Surrogate-model predictions

Task: estimate the estimated HSE06 result for the As_Sn-F_O pair in rutile SnO2.
Answer: Fermi-level-dependent binding energy at the valence band's top -0.23 eV

Task: estimate the surrogate HSE06 result for the first-neighbour pair formed by an interstitial Ni atom and substitutional Te on the As site in zinc-blende GaAs [F-43m].
Answer: binding energy with pair and constituents neutral 0.05 eV